Machine-learning estimates, not calculations

Calculations on a film of PtCoO$_{2}$(01$\bar{1}$2) on NbAs$_{2}$(20$\bar{1}$) with ML-r²SCAN+rVV10 yield a work of separation of 1.83 J/m^2.

With ML-r²SCAN+rVV10, we obtain for a film of NiSb$_{2}$(101) on cubic GeTe(100) (remark: this method failed a lab check: work of separation) a work of separation of 0.71 J/m^2.

Calculations on Pm-3m HoRh(110) on Fd-3m MgCu2(100) with ML-r²SCAN+rVV10 yield a work of separation of 2.62 J/m^2.

With ML-r²SCAN+rVV10, we obtain for a film of Ti(10$\bar{1}$0) on TiSb$_{2}$(110) a work of separation of 3.28 J/m^2.